Machine-learning estimates, not calculations

With ML-HSE06, we obtain for the La_Zr-Hf_i pair in Hf0.5Zr0.5O2 in hafnia's polar orthorhombic form, with Hf and Zr in alternate (001) planes (remark: shallow levels aren't counted) an energy of the -2/-3 transition below the conduction band bottom of 0.28 eV.
With ML-estimated HSE06, we obtain for a silicon vacancy beside substitutional iodine on the silicon sublattice in 4H-SiC (remark: shallow levels aren't counted) a charge transition level (+1/0) below the conduction band minimum of 1.51 eV.
With surrogate HSE06, we obtain for the Mg_Al-Mn_Al complex in wurtzite AlN (remark: shallow levels aren't counted) a -1/-2 level below the conduction band minimum of 2.58 eV.
With estimated HSE06, we obtain for substitutional Ca on the Al sublattice paired with Se replacing an O atom in alpha-Al2O3 (R-3c) (remark: shallow levels aren't counted) a +2/+1 transition level relative to the CBM (downward) of 6.84 eV.